{"compound": "Sr₃SiO (010) deposited on hexagonal MoTe₂ (0001), coincidence cell 2", "method": "ML-r2SCAN+rVV10 with HSE06 band edges", "VBM of the film relative to the substrate [eV]": 1.03}
{"compound": "K₂S (110) deposited on UN₂ (110)", "method": "ML-r2SCAN+rVV10 with HSE06 band edges", "VBM of the film relative to the substrate [eV]": -0.96}
{"compound": "ZrSe₃ (001) deposited on BaS₃ (001)", "method": "ML-r2SCAN+rVV10 with HSE06 band edges", "VBM of the film relative to the substrate [eV]": 0.70}
{"compound": "Cu₂O (110) deposited on KF (100)", "method": "ML-r2SCAN+rVV10 with HSE06 band edges", "VBM of the film relative to the substrate [eV]": 4.79}
{"compound": "Pnma PrScO3(101) on Pmc21 AlInN2(100) [wurtzite (11-20)]", "method": "ML-r2SCAN+rVV10 with HSE06 band edges", "remark": "4f levels left out", "VBM of the film relative to the substrate [eV]": -1.55}
{"compound": "c-BN (100) deposited on Rb₂P₃ (111)", "method": "ML-r2SCAN+rVV10 with HSE06 band edges", "VBM of the film relative to the substrate [eV]": -2.34}
{"compound": "NaErS₂ (0001) deposited on In₄Se₃ (010)", "method": "ML-r2SCAN+rVV10 with HSE06 band edges", "remark": "4f levels left out", "VBM of the film relative to the substrate [eV]": -0.89}
{"compound": "CaO (100) deposited on AlGaN₂ (100) [wurtzite (11-20)]", "method": "ML-r2SCAN+rVV10 with HSE06 band edges", "VBM of the film relative to the substrate [eV]": -1.23}
{"compound": "Ga₂AsP (100) [zincblende (110)] deposited on Ba₄As₂O (001)", "method": "ML-r2SCAN+rVV10 with HSE06 band edges", "VBM of the film relative to the substrate [eV]": -0.29}
{"compound": "GaF₃ (011̄2) deposited on CuGaSe₂ (103)", "method": "ML-r2SCAN+rVV10 with HSE06 band edges", "VBM of the film relative to the substrate [eV]": -6.01}
{"compound": "R-3m CuCrO2(1-102) on Fm-3m CaO(100)", "method": "ML-r2SCAN+rVV10 with HSE06 band edges", "VBM of the film relative to the substrate [eV]": 1.25}
{"compound": "AlGaN₂ (010) [wurtzite (10-10)] deposited on Bi₁₂SiO₂₀ (100)", "method": "ML-r2SCAN+rVV10 with HSE06 band edges", "VBM of the film relative to the substrate [eV]": 0.35}
{"compound": "Si₂N₂O (010) deposited on Cu₂ZnSnS₄ (100)", "method": "ML-r2SCAN+rVV10 with HSE06 band edges", "VBM of the film relative to the substrate [eV]": -1.75}
{"compound": "BaO₂H₂ (101̄) deposited on Te₂O₅ (100)", "method": "ML-r2SCAN+rVV10 with HSE06 band edges", "VBM of the film relative to the substrate [eV]": 0.89}
{"compound": "hexagonal GaN (112̄0) deposited on Cu₃TaSe₄ (100)", "method": "ML-r2SCAN+rVV10 with HSE06 band edges", "VBM of the film relative to the substrate [eV]": -0.21}
{"compound": "Fm-3m CaSe(100) on Fd-3m Ge(111)", "method": "ML-r2SCAN+rVV10 with HSE06 band edges", "VBM of the film relative to the substrate [eV]": -1.98}
{"compound": "Pnma YCuS2(100) on F-43m CdTe(110)", "method": "ML-r2SCAN+rVV10 with HSE06 band edges", "VBM of the film relative to the substrate [eV]": -0.65}
{"compound": "LuNiSb (110) deposited on Cu₂O (111), coincidence cell 2", "method": "ML-r2SCAN+rVV10 with HSE06 band edges", "VBM of the film relative to the substrate [eV]": 1.25}
{"compound": "P-3m1 La2O3(0001) on C2/c Bi2Ti4O11(201)", "method": "ML-r2SCAN+rVV10 with HSE06 band edges", "VBM of the film relative to the substrate [eV]": 0.24}
{"compound": "Ba₂SnO₄ (001) deposited on AgAuF₄ (110)", "method": "ML-r2SCAN+rVV10 with HSE06 band edges", "VBM of the film relative to the substrate [eV]": 0.57}
{"compound": "ZnTe (100) deposited on ZnSe (110), coincidence cell 2", "method": "ML-r2SCAN+rVV10 with HSE06 band edges", "VBM of the film relative to the substrate [eV]": 0.91}
{"compound": "rhombohedral BaTiO₃ (112̄0) deposited on PrN (100)", "method": "ML-r2SCAN+rVV10 with HSE06 band edges", "remark": "4f levels left out", "VBM of the film relative to the substrate [eV]": -3.09}
{"compound": "BeO (112̄0) deposited on BaSnO₃ (100)", "method": "ML-r2SCAN+rVV10 with HSE06 band edges", "VBM of the film relative to the substrate [eV]": -0.56}
{"compound": "YF₃ (010) deposited on Sr₃SiO (100)", "method": "ML-r2SCAN+rVV10 with HSE06 band edges", "VBM of the film relative to the substrate [eV]": -7.25}
{"compound": "tetragonal HfO₂ (001) deposited on PdSe₂ (001)", "method": "ML-r2SCAN+rVV10 with HSE06 band edges", "VBM of the film relative to the substrate [eV]": -3.54}
{"compound": "Sr₂Si (100) deposited on MgF₂ (101)", "method": "ML-r2SCAN+rVV10 with HSE06 band edges", "VBM of the film relative to the substrate [eV]": 7.04}
{"compound": "CdCN₂ (011̄2) deposited on As₂Te₃ (100)", "method": "ML-r2SCAN+rVV10 with HSE06 band edges", "VBM of the film relative to the substrate [eV]": -0.51}
{"compound": "Ba₂ZnN₂ (001) deposited on KN₃ (101)", "method": "ML-r2SCAN+rVV10 with HSE06 band edges", "VBM of the film relative to the substrate [eV]": 3.62}
{"compound": "Er₂O₂Se (0001) deposited on ScPtSb (100)", "method": "ML-r2SCAN+rVV10 with HSE06 band edges", "remark": "4f levels left out", "VBM of the film relative to the substrate [eV]": -1.88}
{"compound": "AgBr (100) deposited on rhombohedral InSe (0001), coincidence cell 2", "method": "ML-r2SCAN+rVV10 with HSE06 band edges", "VBM of the film relative to the substrate [eV]": 0.20}
{"compound": "LaBO₃ (101) deposited on Ba₂ZrS₄ (001)", "method": "ML-r2SCAN+rVV10 with HSE06 band edges", "VBM of the film relative to the substrate [eV]": -1.95}
{"compound": "tetragonal ZrO₂ (100) deposited on RuGa₂ (001)", "method": "ML-r2SCAN+rVV10 with HSE06 band edges", "VBM of the film relative to the substrate [eV]": -4.05}